Properties predicted by machine learning for real and hypothetical materials

the cubic CdS(100)/RbLuSe2(0001) interface, fit 2 was studied in ML-r2SCAN+rVV10 (remark: this method failed a lab check), where its work of separation equals 0.67 J/m².